Surrogate-model predictions for possibly hypothetical materials.

At the ML-r2SCAN+rVV10 level, SnInK3 (No. 36) shows an energy of formation of -0.26 eV/atom. According to ML-DFT-PBEsol, OsRu2Si (No. 225) has a phonon-limited resistivity at 300 K of 18.6 μΩ cm.